crystal	symmetry	functional	theoretical density [g/cm^3]
IrSi64	R-3m, no. 166	ML-r²SCAN	2.56